* Zn2Rh3Y(21-31) surface (P6/mmm): ML-DFT (PBEsol) work function 4.39 eV
* CoZn4 (I4/m), (100) surface: ML-DFT (r2SCAN) work function 4.18 eV